Predictions of a model fitted to DFT for materials that may not exist (not first-principles results):

an ML model of a dielectric-dependent hybrid+SOC run on PbZrO3/Ba0.5Sr0.5Zr0.75Sn0.25O3 heterojunction, strained to SrZrO3 (001) (remark: this method failed a lab check) finished: electron barrier from the first layer into the second = 1.28 eV
ML-r²SCAN run on strontium in rhodium at 900 K finished: free energy of segregation to grain boundaries = -1.80 eV
ML-r²SCANh run on ZnZrO3 (space group P1) finished: static permittivity = 21.5
ML-r²SCAN run on LiYGaAgTe4 (space group P21) finished: mean electron mass = 0.65 m_e
ML-r²SCAN run on face-centered cubic Zn, dilute Cu solute finished: heat of solution from its element = 0.06 eV
ML-HSE run on ScZnGeO4·H2O (space group Cc) finished: electronic permittivity = 3.22
ML-r²SCAN+rVV10 with HSE06 band edges run on film of 4H SiC(11-20) on c-BN(110) finished: valence offset (film less substrate) = 1.06 eV
ML-RPBE run on monoclinic Cr1 Li2 Te3(2 0 -1) (space group C2/m) finished: adsorption energy of O by RPBE = 0.80 eV
ML-r²SCAN+rVV10 with HSE06 band edges run on Zn(0001) on SiO2(101) (α-cristobalite structure) finished: electron barrier = 3.63 eV
ML-r²SCAN run on MgThO3 (space group C2/c) finished: mean linear thermal expansion at 300 K = 9.9 ppm/K
ML-r²SCAN+rVV10 with HSE06 band edges run on film of AlInN2(010) [wurtzite (10-10)] on Ge2As2Te5(0001) finished: valence offset (film less substrate) = -1.22 eV
ML-r²SCAN run on cubic Os1 Ru1 Ta2(2 1 0) (space group Fm-3m) finished: work function = 4.21 eV